A fitted model's guesses for real and hypothetical materials:

We ran ML-r²SCAN+rVV10 with HSE06 band edges on the hexagonal WSe2(0001)/SiC(111)B (F-43m) interface and found that its valence offset (film less substrate) is 0.18 eV. We ran ML-r²SCAN+rVV10 with HSE06 band edges on the cubic PbSe(100)/cubic GaAs(111)B interface and found that its valence offset (film less substrate) is -0.25 eV. When the rhombohedral Sb2Te3(0001)/tetragonal LaOBr(001) interface is calculated with ML-r²SCAN+rVV10 with HSE06 band edges, the valence offset (film less substrate) is 3.01 eV. We ran ML-r²SCAN+rVV10 with HSE06 band edges on the rhombohedral Sr2NBr(10-14)/rhombohedral In6WO12(0001) interface and found that its valence offset (film less substrate) is 2.63 eV. When the rhombohedral InSe(0001)/β-BiF3(101) interface is calculated with ML-r²SCAN+rVV10 with HSE06 band edges, the valence offset (film less substrate) is 3.26 eV. When P42/mnm NiF2(100) on R-3m RbLaO2(10-14) is calculated with ML-r²SCAN+rVV10 with HSE06 band edges, the valence offset (film less substrate) is -2.82 eV. We ran ML-r²SCAN+rVV10 with HSE06 band edges on the hexagonal Na3Sb(0001)/orthorhombic Cs2Se3(010) interface and found that its valence offset (film less substrate) is 1.25 eV. We ran ML-r²SCAN+rVV10 with HSE06 band edges on the hexagonal Na3Sb(0001)/chalcopyrite CaGeN2(110) interface and found that its valence offset (film less substrate) is 1.25 eV. When the tetragonal BaTiO3(100)/orthorhombic Ba2ZnAs2(110) interface is calculated with ML-r²SCAN+rVV10 with HSE06 band edges, the valence offset (film less substrate) is -3.22 eV. We ran ML-r²SCAN+rVV10 with HSE06 band edges on Cmcm Ca3VN3(001) on Fd-3m Si(110), fit 3 and found that its valence offset (film less substrate) is -0.78 eV. When the hexagonal MoTe2(0001)/rhombohedral CaPtF6(11-20) interface is calculated with ML-r²SCAN+rVV10 with HSE06 band edges, the valence offset (film less substrate) is 3.55 eV. We ran ML-r²SCAN+rVV10 with HSE06 band edges on Pm-3m Ca3BiN(100) on Fm-3m CaTe(100) and found that its valence offset (film less substrate) is 1.85 eV. We ran ML-r²SCAN+rVV10 with HSE06 band edges on P-3m1 Sm2O2Se(01-11) on P3221 SiO2(10-11), fit 2 (remark: 4f levels left out) and found that its valence offset (film less substrate) is 3.26 eV. When P6322 CaTa4O11(10-12) on P42/mnm SnO2(100) is calculated with ML-r²SCAN+rVV10 with HSE06 band edges, the valence offset (film less substrate) is 0.59 eV. When Fm-3m Cs2TeCl6(100) on Pm-3m SrTiO3(100) is calculated with ML-r²SCAN+rVV10 with HSE06 band edges, the valence offset (film less substrate) is 0.34 eV. When Fm-3m KBr(100) on F-43m ScPtSb(100) is calculated with ML-r²SCAN+rVV10 with HSE06 band edges, the valence offset (film less substrate) is -4.78 eV. We ran ML-r²SCAN+rVV10 with HSE06 band edges on the hexagonal MoTe2(0001)/orthorhombic K2PtS2(011) interface and found that its valence offset (film less substrate) is -0.39 eV. When the α-CaF2(110)/corundum-type Cr2O3(01-12) interface is calculated with ML-r²SCAN+rVV10 with HSE06 band edges, the valence offset (film less substrate) is -3.50 eV. We ran ML-r²SCAN+rVV10 with HSE06 band edges on the rhombohedral BaTiF6(01-12)/cubic MnS(100) interface and found that its valence offset (film less substrate) is -5.49 eV. We ran ML-r²SCAN+rVV10 with HSE06 band edges on the rhombohedral SmSI(0001)/cubic ThO2(110) interface (remark: 4f levels left out) and found that its valence offset (film less substrate) is -0.84 eV. We ran ML-r²SCAN+rVV10 with HSE06 band edges on the chalcopyrite MgGeP2(100)/orthorhombic K2SO4(100) interface and found that its valence offset (film less substrate) is 3.32 eV. We ran ML-r²SCAN+rVV10 with HSE06 band edges on the cubic Mg2Si(111)/rhombohedral LaAlO3(11-20) interface and found that its valence offset (film less substrate) is 4.39 eV. When the tetragonal HgCdTe2(100) [zincblende (110)]/cubic InP(111)A interface, coincidence cell 4 is calculated with ML-r²SCAN+rVV10 with HSE06 band edges, the valence offset (film less substrate) is 0.37 eV. We ran ML-r²SCAN+rVV10 with HSE06 band edges on the cubic RbI(110)/monoclinic HfS3(001) interface and found that its valence offset (film less substrate) is 0.52 eV. When P63/mmc LiO(11-20) on P4/nmm NaMgAs(001) is calculated with ML-r²SCAN+rVV10 with HSE06 band edges, the valence offset (film less substrate) is -2.39 eV. We ran ML-r²SCAN+rVV10 with HSE06 band edges on the cubic In2O3(100)/trigonal La2O2S(0001) interface, coincidence cell 2 and found that its valence offset (film less substrate) is -1.23 eV. When F-43m BeTe(110) on I-42d ZnGeP2(110) is calculated with ML-r²SCAN+rVV10 with HSE06 band edges, the valence offset (film less substrate) is 0.05 eV. When the rhombohedral CuGaO2(01-12)/tetragonal YPO4(100) interface is calculated with ML-r²SCAN+rVV10 with HSE06 band edges, the valence offset (film less substrate) is 2.91 eV. When the rhombohedral Sb2Te2Se(0001)/GeO2(10-10) (P3221) interface is calculated with ML-r²SCAN+rVV10 with HSE06 band edges, the valence offset (film less substrate) is 3.67 eV. We ran ML-r²SCAN+rVV10 with HSE06 band edges on the monoclinic Ag2SiS3(001)/tetragonal BaSrTi2O6(110) [perovskite (100)] interface and found that its valence offset (film less substrate) is 1.49 eV. When the cubic Rb2PtCl6(111)/cubic Sc2O3(110) interface is calculated with ML-r²SCAN+rVV10 with HSE06 band edges, the valence offset (film less substrate) is -1.04 eV. When the monoclinic TiS3(10-1)/rhombohedral CaPdF6(01-12) interface is calculated with ML-r²SCAN+rVV10 with HSE06 band edges, the valence offset (film less substrate) is 3.46 eV.